Values estimated by a neural network for possibly hypothetical materials:

Q: What does ML-r²SCAN+U give for Ac3VTe5(TeH)3 [P-1, triclinic]?
A: The estimated volume deformation potential of the minimum direct band gap is 1.89 eV.

Q: What does ML-DFT-r2SCAN give for the Sr-Cu-In compound SrCuIn5 [I4/mmm, tetragonal]?
A: The stiffness coefficient c11 is 72 GPa.

Q: What does ML-r²SCAN+rVV10 give for C9H11BrN2O [P-1]?
A: The Debye temperature T_D is 268 K.

Task: estimate the ML-DFT-r2SCAN result for Ba6Ga7Ge7Au4 [R-3m].
Answer: v_F,rms 4.18 ×10⁵ m/s